Estimated by a model fitted to DFT

formula, theory, remark, interfacial work of separation [J/m^2]
P4/mcc NbTe4(100) on I41/amd Mo2N(001), estimated r²SCAN+rVV10, -, 1.6
fluorite-type CeO2(110)/Ag(111) interface, estimated r²SCAN+rVV10, this method failed a lab check: a work of adhesion's change between two substrates, 0.8
NiB(110) [Cmcm]/Cu2CdSiS4(010) [Pmn21], estimated r²SCAN+rVV10, this method failed a lab check: work of separation, 1.3
TiAl-terminated antiperovskite-type Ti3AlC(111)/Pb(001) interface, estimated r²SCAN+rVV10, "this method has passed no lab check, and failed one on pairs that react", 2
WP2(021) [Cmc21]/In(001) [I4/mmm], estimated r²SCAN+rVV10, -, 1.3
WC(10-10) [P-6m2]/NbGa3(001) [I4/mmm], estimated r²SCAN+rVV10, -, 3.6
TaB(010) [Cmcm]/SnO2(110) [P42/mnm], estimated r²SCAN+rVV10, this method failed a lab check: work of separation, 3.7
HfB2(0001) [P6/mmm]/InSe(0001) [P63/mmc], estimated r²SCAN+rVV10, this method failed a lab check: work of separation, 2.3
Fm-3m NaCl(100) on Immm LiC(011), estimated r²SCAN+rVV10, -, 0.3
I4/m Zr5Te4(110) on Pm-3m ZrIr3(100), estimated r²SCAN+rVV10, -, 2.8
SrSn2As2(0001) [R-3m]/CdSe(110) [F-43m], estimated r²SCAN+rVV10, this method failed a lab check: work of separation, 0.3
Pnnm CuSe2(010) on Fm-3m Pd(111), estimated r²SCAN+rVV10, -, 2
R32 Ni3Se2(10-11) on I4/m Nb5Te4(110), estimated r²SCAN+rVV10, -, 0.7
ThN(100) [Fm-3m]/ZnAl2Se4(001) [I-4], estimated r²SCAN+rVV10, this method failed a lab check: work of separation, 1.8
P4/nmm ZrSiSe(001) on Pm-3m LaPb3(110), estimated r²SCAN+rVV10, -, 0.8
VN(100) [Fm-3m]/LaRh(111) [Cmcm], estimated r²SCAN+rVV10, -, 1.9
HoAs(100) [Fm-3m]/ZrTe2(0001) [P-3m1], estimated r²SCAN+rVV10, -, 0.5
RuAl(110) [Pm-3m]/Li3P(10-10) [P63/mmc], estimated r²SCAN+rVV10, this method failed a lab check: work of separation, 1.6
Fm-3m CoSi2(110) on Fd-3m YRh2(110), estimated r²SCAN+rVV10, -, 4.2
BaSe(100) [Fm-3m]/Ca3AsN(100) [Pnma], estimated r²SCAN+rVV10, -, 0.5
Fm-3m LaTe(100) on P-4m2 InGaSb2(001) [zincblende (100)], estimated r²SCAN+rVV10, this method failed a lab check: work of separation, 1.3
P63/mmc Hf(0001) on Fm-3m La(111), estimated r²SCAN+rVV10, -, 2.6
AcH2(110) [Fm-3m]/YNi2(110) [Fd-3m], estimated r²SCAN+rVV10, -, 2
P4/mmm Sr2Nb5O9(001) on Fm-3m LaH2(111), estimated r²SCAN+rVV10, -, 1.2